Estimates, from a fitted model

For each compound: ML-estimated band gap energy [eV]; ML-estimated highest phonon frequency [wavenumbers]
ZrS1.94Te0.06 = 1.6 337
Pr0.04Lu0.96PO4 = 8.6 1072
CrO3Ru = 0.74 671
LaTeH = 2.0 713
Lu2NiO4 = 3.3 718
CsGaSn2S6 = 2.8 407
BaMn3O6 = 1.5 707
BrO2YZn = 4.4 667